Predictions of a model fitted to DFT for possibly hypothetical materials (not first-principles results)

With ML-r2SCAN with HSE06 band edges, we obtain for AlGaN2 (10-10) contacted by Hf5Sn3 (remark: this method failed a lab check) a ΦBn of 1.40 eV.
With ML-r2SCAN+rVV10 with HSE06 band edges, we obtain for La (111) bonded to KBr (001) (rock salt type) a ΦBn of 1.06 eV.
Calculations on the (10-10) surface of Ti2BiAs (P63/mmc) with ML-r²SCAN yield a work function φ of 4.40 eV.
With ML-r2SCAN+U, we obtain for rhombohedral Rb2NaCrF6 (01-12) (No. 166) (from the bulk band edges) an ionization potential (IP) of 5.04 eV.
With ML-r2SCAN+rVV10, we obtain for tetragonal La2SbTe (No. 129) an incompressibility of 59 GPa.
With ML-HSE06, we obtain for a S dopant on a Sn site (S_Sn) in orthorhombic Ca2Sn (No. 62) (remark: further charges may be stable) a trap level Et − Ev (+/0) of 0.33 eV.
With ML-r2SCAN+rVV10, we obtain for trigonal Fr8TeSeCl4 (01-11) (No. 143) a surface energy of 0.21 J/m^2.
With ML-r2SCAN+rVV10, we obtain for monoclinic K2Mg2Se2S (No. 12) an incompressibility of 28.0 GPa.